A fitted model's guesses for real and hypothetical materials (not first-principles results):

With ML-r²SCAN+rVV10, we obtain for a (100)-oriented surface of Ag3MoH4S2O6 in #15 an ionization potential of 5.06 eV.
Calculations on a (10-11)-oriented surface of LuBO3 in #167 with ML-r²SCAN+rVV10 yield an ionization potential of 6.32 eV.
Calculations on a (110)-oriented surface of Al3AsP2 in #36 with ML-r²SCAN yield an ionization potential of 5.94 eV.
Calculations on the (01-12) surface of Ra3Y4O9 in R-3 with ML-r²SCAN yield an ionization potential of 3.90 eV.
Calculations on the (11-20) surface of SrPdF6 in R-3 with ML-r²SCAN yield an ionization potential of 9.01 eV.
With ML-r²SCAN, we obtain for a (11-20)-oriented surface of CdGaSbSe in #160 an ionization potential of 5.20 eV.
With ML-r²SCAN+rVV10, we obtain for a (10-10)-oriented surface of LiSrP in #194 an ionization potential of 3.25 eV.
Calculations on a (011)-oriented surface of Cs3Tm2P3O8F8 in #2 with ML-r²SCAN (remark: 4f levels left out) yield an ionization potential of 6.42 eV.
With ML-r²SCAN, we obtain for the (101) surface of B4N4Se3 in P2 an ionization potential of 5.47 eV.
With ML-r²SCAN, we obtain for a (01-12)-oriented surface of Na4BaI6 in #167 an ionization potential of 6.15 eV.
Calculations on a (10-14)-oriented surface of KBa3SbO6 in #167 with ML-r²SCAN yield an ionization potential of 3.45 eV.
Calculations on a (001)-oriented surface of Sr2WO5 in #62 with ML-r²SCAN yield an ionization potential of 4.28 eV.
Calculations on a (100)-oriented surface of BaTi6Cd3O16 in #107 with ML-r²SCAN+U yield an ionization potential of 6.41 eV.
Calculations on a (10-10)-oriented surface of Mg3CN3 in #194 with ML-r²SCAN+rVV10 yield an ionization potential of 3.47 eV.
With ML-r²SCAN, we obtain for a (301)-oriented surface of ScNbO4 in #4 an ionization potential of 7.43 eV.
With ML-r²SCAN, we obtain for a (01-18)-oriented surface of Sr2HfTiN4 in #166 an ionization potential of 2.79 eV.
With ML-r²SCAN, we obtain for a (101)-oriented surface of Na2SeBr6 in #87 an ionization potential of 6.89 eV.
With ML-r²SCAN, we obtain for a (101)-oriented surface of BaCaSn in #62 an ionization potential of 2.57 eV.
Calculations on a (001)-oriented surface of AgBi3Se5 in #12 with ML-r²SCAN+rVV10 yield an ionization potential of 5.27 eV.
With ML-r²SCAN, we obtain for a (110)-oriented surface of Ag2AuI in #225 an ionization potential of 5.37 eV.
With ML-r²SCAN, we obtain for the (210) surface of NaBaBiWO6 in Pna21 an ionization potential of 5.74 eV.
With ML-r²SCAN+U, we obtain for a (10-11)-oriented surface of Ni2ScNbO6 in #146 an ionization potential of 5.98 eV.
With ML-r²SCAN+U, we obtain for a (201)-oriented surface of Sr2CoWO6 in #12 an ionization potential of 4.29 eV.
With ML-r²SCAN, we obtain for a (010)-oriented surface of CuZn2BS4 in #8 an ionization potential of 5.36 eV.
With ML-r²SCAN, we obtain for a (211)-oriented surface of Mg4Ga6Te13 in #217 an ionization potential of 5.50 eV.
Calculations on a (13-2)-oriented surface of CuSnCdInTe4 in #7 with ML-r²SCAN+rVV10 yield an ionization potential of 4.91 eV.
With ML-r²SCAN, we obtain for a (110)-oriented surface of Nb2Pt3S8 in #55 an ionization potential of 5.63 eV.
With ML-r²SCAN+rVV10, we obtain for a (31-2)-oriented surface of Tl3YAc2S6 in #12 an ionization potential of 4.70 eV.
Calculations on a (11-20)-oriented surface of GeSi7C8 in #156 with ML-r²SCAN+rVV10 yield an ionization potential of 5.59 eV.
Calculations on a (0001)-oriented surface of TlAlS2 in #166 with ML-r²SCAN+rVV10 yield an ionization potential of 4.24 eV.
With ML-r²SCAN, we obtain for a (110)-oriented surface of Y2ThSiSN4 in #36 an ionization potential of 4.75 eV.
Calculations on a (100)-oriented surface of Cd2AlPTe2 in #36 with ML-r²SCAN yield an ionization potential of 5.55 eV.